Calculated results with some random noise added

Compound & Space group & Case & Theory & Remark & Result \\
\hline
HfO2 & Pca21 & 1NN complex of Ta substituting for Hf with Al at a site normally held by Hf & approximate HSE06 & some electrons of Al_Hf–Ta_Hf(-4) may be the host's own; Al_Hf–Ta_Hf(-4) may not be converged; some electrons of Ta_Hf(-3) may be the host's own & binding energy for Al_Hf(-1) + Ta_Hf(-3) → Al_Hf–Ta_Hf(-4) -0.72 eV \\
4H-SiC & - & nearest-neighbour pair of S substituting for C and a single P atom replacing Si & approximate HSE06 & - & fixed-charge binding energy (q = +1) 1.18 eV \\